ML estimates for possibly hypothetical materials (not simulated directly).

With ML-r²SCAN, we obtain for DyZr3BC in #20 an absorption cross section per unit volume of a small sphere in water from 700 to 1350 nm of 6.3 μm²/μm³.
With ML-r2SCAN+rVV10, we obtain for Sr2CuP2 in C2/m an absorption cross section per unit volume of a small sphere in water from 700 to 1350 nm of 1.4 μm²/μm³.